Values estimated by a neural network for materials that may not exist

Within ML-HSE06 + spin-orbit coupling, the In$_{0.375}$Al$_{0.625}$P$_{0.9375}$Sb$_{0.0625}$/Al$_{0.5}$Ga$_{0.5}$As$_{0.8125}$Sb$_{0.1875}$ interface, strained to GaAs (001) (remark: this method failed a lab check) is found to have an electron barrier from the first layer into the second of 0.28 eV.

GaBi$_{5}$Pt$_{3}$Rb [Pmmn] was studied in ML-r2SCAN+rVV10, where its estimated band gap equals 0.00 eV.

Pmmn Ag3Sn(001) on I-42d AgGaS2(101) was studied in ML-r2SCAN+rVV10 with HSE06 band edges (remark: this method failed a lab check), where its electron barrier equals 1.01 eV.

Sr$_{3}$Ir/a-HfO$_{2}$, interfacial oxygen 2 nm⁻² was studied in ML-r2SCAN meta-GGA (remark: a learned potential made the glass; this method failed a lab check), where its effective work function equals 3.30 eV.

Within ML-r2SCAN+rVV10, amorphous Ti61Zn24Ta10Al5 oxide (remark: a learned potential made the glass) is found to have a density of 4.83 g/cm³.

Within ML-r2SCAN+rVV10, a (11$\bar{2}$2) slab of PtYSbO$_{6}$ [P312] is found to have a surface energy of 1.71 J/m².

Within ML-DD-RSH-CAM, interstitial H in BaSb2O6 [P-31m] (remark: further charges may be stable) is found to have a transition level above valence band (0/-1) of 6.41 eV.

the Ga$_{0.625}$In$_{0.375}$P/Sn$_{0.0625}$Si$_{0.9375}$ interface, strained to GaAs (001) was studied in ML-HSE06 + spin-orbit coupling (remark: this method failed a lab check), where its electron barrier from the first layer into the second equals -0.67 eV.

Within ML-r2SCAN+rVV10 with HSE06 band edges, NbPd$_{3}$(112)/cubic C(100), coincidence cell 4 (remark: this method failed a lab check) is found to have an electron barrier of 4.32 eV.

Within ML-HSE06 hybrid DFT, Zn2Ti2GeSiO10 [I4] is found to have an estimated band gap of 4.48 eV.

A neutral vacancy on the O sublattice (V$_{O}$) in Th$_{2}$LaON$_{3}$ [R$\bar{3}$m] (O-rich conditions) was studied in ML-r2SCAN meta-GGA, where its defect formation energy equals 6.64 eV.

Within ML-r2SCAN0, ScNbO4 [C2/m] (remark: without LO-TO splitting) is found to have a top optical phonon of 913 cm⁻¹.

MnCuLiSiO$_{4}$ [I$\bar{4}$] was studied in ML-r2SCAN+U, where its energy of formation equals -2.20 eV per atom.

the β-AlGaO$_{3}$/β-Al$_{0.25}$In$_{0.25}$Ga$_{1.5}$O$_{3}$ interface, strained to β-AlGaO$_{3}$ ($\bar{2}$01) was studied in an ML model of a dielectric-dependent hybrid + spin-orbit coupling (remark: this method failed a lab check), where its electron barrier from the first layer into the second equals -0.83 eV.

Interstitial Mn in Cs3CaSn2Br9 [Ima2] was studied in an ML model of the study of a defect (r2SCAN+rVV10, against HSE06's band edges) (remark: further charges may be stable), where its defect's formation energy in mid-gap, under the growth that favours it equals 1.35 eV.

Y4RhZn3 [P2] was studied in ML-r2SCAN meta-GGA, where its plasma frequency equals 2.66 eV.

crystalline Ru3W on amorphous ZrO2 was studied in ML-r2SCAN meta-GGA (remark: a learned potential made the glass; this method failed a lab check), where its effective work function equals 4.28 eV.

Within ML-r2SCAN+rVV10, FeCo$_{3}$Ca$_{6}$O$_{12}$ [C2] is found to have a mean electron mass of 15.3 electron masses.

Ga$_{2}$Ba$_{4}$NaB$_{8}$O$_{18}$Br$_{3}$ [P4$_{2}$nm] was studied in ML-r2SCAN meta-GGA (remark: without LO-TO splitting), where its top optical phonon equals 1471 cm⁻¹.

Within ML-r2SCAN+rVV10, amorphous Zn51S39Hf10 oxide (remark: a learned potential made the glass) is found to have a Young's modulus of 64 GPa.

Within ML-r2SCAN meta-GGA, SiSnO$_{3}$ [R3m] is found to have a mean electron mass of 0.61 electron masses.

Within ML-r2SCAN meta-GGA, a (11$\bar{2}$3) slab of Rh$_{2}$Mg$_{5}$ [R$\bar{3}$m] is found to have a work function of 3.69 eV.

Within ML-r2SCAN meta-GGA, Ag2IrIn [P-4m2] is found to have an estimated band gap of 0.00 eV.

Mo-terminated Mo$_{3}$Si(001) with a RuAl(110) overlayer was studied in ML-r2SCAN+rVV10 (remark: this method failed a lab check), where its work of separation equals 4.06 J/m².

Within ML-r2SCAN meta-GGA, a (10$\bar{1}$0) slab of CaO [P6$_{3}$mc] is found to have an ionization potential of 3.89 eV.

amorphous Fe72B18Cr10 was studied in ML-r2SCAN meta-GGA (remark: a learned potential made the glass), where its density equals 7.26 g/cm³.

Within an ML model of the study of adsorption in HSE06 (starting from r2SCAN's structures), a (112) slab of Rh$_{3}$Fe [I4/mmm] is found to have an adsorption energy of Cl by HSE06 of -1.17 eV.

Within ML-r2SCAN meta-GGA, Li2Tl2GeS4 [C222] is found to have an electronic permittivity of 5.92.

Within ML-r2SCAN meta-GGA, a (114) slab of ZnPd$_{2}$Hf$_{6}$ [I4/mmm] is found to have a work function of 4.05 eV.

Within ML-DD-RSH-CAM, S vacancy in Be4S3Se [P-4m2] (remark: further charges may be stable) is found to have a transition level above valence band (+1/0) of 2.46 eV.

Within ML-r2SCAN meta-GGA, Mn3YO6 [Ia-3] is found to have a shear modulus of 68 GPa.

glassy Si$_{0.61}$Mg$_{0.39}$O$_{1.294}$N$_{0.211}$ was studied in ML-r2SCAN with HSE06's shift (remark: a learned potential made the glass; this method failed a lab check), where its estimated Tauc gap equals 5.63 eV.